Estimates for ideal, clean interfaces

Q: What does ML-r2SCAN+rVV10 give for tetragonal ditungsten boride (101) on an α-Co2Si (101) substrate?
A: The interface separation energy is 5.68 J/m2.

Q: What does ML-r2SCAN+rVV10 give for trigonal MgBe2N2 (0001) on a rhombohedral RbDyO2 (0001) substrate?
A: The interface separation energy is 0.2 J/m2.

Q: What does ML-r2SCAN+rVV10 give for cubic strontium titanate (100) on a cubic cadmium fluoride (111) substrate?
A: The interface separation energy is 0.85 J/m2.

Task: estimate the ML-r2SCAN+rVV10 result for orthorhombic dinickel silicide (100) on a tetragonal magnesium fluoride (100) substrate (remark: this method failed a lab check: work of separation).
Answer: interface separation energy 0.46 J/m2

Q: What does ML-r2SCAN+rVV10 give for Fm-3m Au(100) on P63/mmc ScTe(10-11)?
A: The interface separation energy is 2.58 J/m2.

Task: estimate the ML-r2SCAN+rVV10 result for Ti-terminated titanium aluminum carbide 312 (0001) (312 MAX type) covered by iridium (001) (remark: this method has passed no lab check, and failed one on pairs that react).
Answer: work of interfacial separation per unit area 6.77 J/m2

Task: estimate the ML-r2SCAN+rVV10 result for A15 tungsten (100) on a cubic V3Sb (100) substrate.
Answer: interface separation energy 5.98 J/m2

Q: What does ML-r2SCAN+rVV10 give for Mg(0001) on HfN(001) (rock salt structure) (remark: this method has passed no lab check, and failed one on pairs that react)?
A: The work of interfacial separation per unit area is 1.41 J/m2.